Machine-learning estimates, not calculations

- alpha-quartz GeO2, phosphorus atom occupying an oxygen lattice site next to chromium at an interstitial site: surrogate hybrid DFT (HSE06) pairing energy for P_O••• + Cr_i•• ⇌ (P_O-Cr_i)••••• (positive = bound) -1.84 eV
- bixbyite Y2O3, beryllium atom occupying an yttrium lattice site next to fluorine at an interstitial site: ML-estimated hybrid DFT (HSE06) pairing energy for Be_Y× + F_i′ ⇌ (Be_Y-F_i)′ (positive = bound) 0.73 eV
- monoclinic HfO2, lithium atom occupying a hafnium lattice site next to a titanium atom occupying a hafnium lattice site: ML-estimated hybrid DFT (HSE06) pairing energy for Li_Hf× + Ti_Hf× ⇌ (Li_Hf-Ti_Hf)× (positive = bound) 0.33 eV
- HfZrO4 (Pc, monoclinic), indium atom occupying a hafnium lattice site next to a scandium atom occupying a zirconium lattice site, ordered alloy structure: ML-hybrid DFT (HSE06) pairing energy for In_Hf• + Sc_Zr• ⇌ (In_Hf-Sc_Zr)•• (positive = bound) 0.74 eV